Machine-learning estimates, not calculations

{"compound": "monoclinic HfO2", "system": "P at an O site beside Al in place of one Hf atom", "method": "ML-estimated HSE06", "binding energy (positive if they attract) (Fermi level at the host's own trapped hole's level) [eV]": 2.63}